Approximate values: calculated results with some random noise added.

What does approximate r2SCAN (VASP, relaxed) give for the n-SBH change of C_Ge in the film at the a-Ti<sub>0.50</sub>(Si,Ge)0.50/Si<sub>0.5</sub>Ge<sub>0.5</sub> interface (sample 17, site 1, neighbors: 3 Ge, 1 Si)? about 0.01 eV.
For the Sb impurity occupying Si site 1 in the amorphous Ti<sub>0.33</sub>Si<sub>0.67</sub> contact film on Si (sample 2, neighbouring atoms: 2 Ti and 3 Si), approximate r2SCAN (VASP, relaxed, spin orbit: False) gives the n-SBH change as -0.2 eV.
What does approximate r2SCAN (Ansatz, on VASP's structure, k points: 4) give for the n-SBH change of the P dopant occupying Si site 2 in layer 2 of an amorphous Ti<sub>0.50</sub>(Si,Ge)0.50 contact to Si<sub>0.5</sub>Ge<sub>0.5</sub> (2 Ge and 2 Si nearest neighbors, sample 12)? about -0.6 eV.
Applied to the As-doped a-Ti<sub>0.33</sub>(Si,Ge)0.67/Si<sub>0.5</sub>Ge<sub>0.5</sub> contact (sample 2, dopant on Ge site 5 of the film, next to 5 Ti, 1 Ge and 1 Si), approximate r2SCAN (VASP, unrelaxed, k points: 4) gives the n-SBH change as 0.04 eV.
What does approximate r2SCAN (VASP, relaxed, force limit: 0.01) give for the n-SBH change of P for Si in the film (site 9, with 4 Ti, 1 Ge and 1 Si as neighbours) at a contact of amorphous Ti0.50(Si,Ge)0.50 on Si0.5Ge0.5, sample 6? 0.01 eV.
Approximate HSE06 (VASP, unrelaxed, k points: 2) puts the n-SBH change for the As impurity occupying Si site 11 in the amorphous Ti<sub>0.62</sub>Si<sub>0.38</sub> contact film on Si (sample 2, neighbouring atoms: 6 Ti and 2 Si) at about -0.07 eV.
Method: approximate r2SCAN (VASP, relaxed, spin orbit: False); property: n-SBH change; structure: the In-for-Si substitution at plane 2, site 1 (4-fold coordinated by Si) in a-Ti<sub>0.50</sub>Si<sub>0.50</sub>-on-Si contact sample 19; value: about 0.1 eV.
As for the Ge-site Ga impurity in an a-Ti<sub>0.50</sub>(Si,Ge)0.50 film contacting Si<sub>0.5</sub>Ge<sub>0.5</sub> (site 1 of sample 13, coordination shell of 5 Ti and 1 Ge), the n-SBH change with approximate r2SCAN (VASP, unrelaxed, k points: 2) comes out at about 0.1 eV.
If you need the n-SBH change for B for Si in plane 3 (site 2, with 4 Si as neighbours) at a contact of amorphous Ti0.50Si0.50 on Si, sample 22, approximate HSE06 (VASP, unrelaxed) gives 0.68 eV.
If approximate r2SCAN (VASP, relaxed) is used for S for Ge in the film (site 7, with 4 Ti and 1 Ge as neighbours) at a contact of amorphous Ti0.50Ge0.50 on Ge, sample 2, the resulting n-SBH change is about -0.08 eV.
We consider sample 10 of the contact of amorphous Ti<sub>0.50</sub>(Si,Ge)0.50 on Si<sub>0.5</sub>Ge<sub>0.5</sub> with Ge replaced by In at plane 3, site 3 (2 Ge and 2 Si neighbours), for which the approximate HSE06 with spin–orbit coupling n-SBH change is about 0.3 eV.
Result for the Se impurity occupying Si site 6 in the amorphous Ti<sub>0.50</sub>Si<sub>0.50</sub> contact film on Si (sample 10, neighbouring atoms: 5 Ti and 1 Si), approximate r2SCAN (VASP, relaxed) level, n-SBH change: 0.10 eV.
In this work, the n-SBH change for the Ga impurity occupying Si site 1 in the amorphous Ti<sub>0.50</sub>Si<sub>0.50</sub> contact film on Si (sample 6, neighbouring atoms: 2 Ti and 4 Si) at the approximate r2SCAN (VASP, relaxed) level is 0.1 eV.
With exchange and correlation described by approximate r2SCAN (Ansatz, unrelaxed, k points: 4), the n-SBH change for the amorphous Ti<sub>0.50</sub>(Si,Ge)0.50 contact to Si<sub>0.5</sub>Ge<sub>0.5</sub> with Ge replaced by Ga in the film (sample 17, site 10, neighbours: 8 Ti) is 0.08 eV.
